formula	symmetry	functional	direct absorption at 589 nm [per μm]
triclinic C13H9Cl2N5	P-1	ML-r²SCAN+rVV10 shifted to the HSE06 gap	0.0